Machine-learning estimates, not calculations

[estimated HSE06] alpha-Al2O3 [R-3c], Be occupying one Al site immediately neighbouring a single H interstitial (remark: shallow levels aren't counted): +1/0 thermodynamic level (from VBM) = 0.63 eV
[estimated HSE06] polar orthorhombic HfO2, nearest-neighbour pair of a single Al atom replacing Hf and one Sr atom in place of a host Hf atom (remark: shallow levels aren't counted): E(-1/-3) − E_VBM = 1.87 eV
[ML-predicted HSE06] β-Si3N4, Re on Si's site next to a vacancy of N (remark: shallow levels aren't counted): transition level for -1/-2 relative to the VBM = 4.25 eV
[ML-HSE06] α-quartz SiO2, extra Na atom between lattice sites adjacent to an interstitial C atom (remark: shallow levels aren't counted): +1/0 thermodynamic level (from VBM) = 4.11 eV
[surrogate HSE06] monoclinic ZrO2, interstitial Cu next to interstitial N (remark: shallow levels aren't counted): 0/-1 charge-state transition energy above the VBM = 3.41 eV
[ML-estimated HSE06] HfZrO4 [Pc], B substituting for Hf paired with B on the Hf sublattice at nearest-neighbour distance, an ordered alloy (remark: shallow levels aren't counted): location of ε(+1/0) above the valence band edge = 1.05 eV
[ML-predicted HSE06] c-Si, nearest-neighbour configuration of substitutional S on the Si site and an extra Li atom between lattice sites (remark: shallow levels aren't counted): +1/0 charge-state transition energy above the VBM = 1.05 eV
[surrogate HSE06] 4H-SiC, platinum replacing a carbon atom beside an aluminum atom occupying a silicon site (remark: shallow levels aren't counted): +1/0 thermodynamic level (from VBM) = 1.27 eV
[surrogate HSE06] wurtzite GaN, F on N's site next to Ni on Ga's site (remark: shallow levels aren't counted): thermodynamic charge transition level (+1/-1) from the valence band = 3.08 eV
[ML-predicted HSE06] C [Fd-3m], nearest-neighbor pair of chlorine at a carbon site and aluminum substituting for carbon (remark: shallow levels aren't counted): 0/-1 level relative to the VBM = 4.49 eV
[ML-HSE06] β-Ga2O3, Hf on the Ga sublattice and Na at a site normally held by Ga side by side (remark: shallow levels aren't counted): ε(+2/+1) referenced to the valence band edge = 0.28 eV
[ML-HSE06] wurtzite AlN [P63mc], complex of Mn replacing an Al atom and an extra, interstitial Cr atom (remark: shallow levels aren't counted): E(0/-1) − E_VBM = 4.61 eV